Machine-learning estimates, not calculations

crystal  space group  case  method  remark  transition level above valence band (+1/0) [eV]
diamond cubic silicon  Fd-3m, cubic  complex of a Ni interstitial defect and substitutional vanadium  ML-predicted HSE06  shallow levels aren't counted  0.53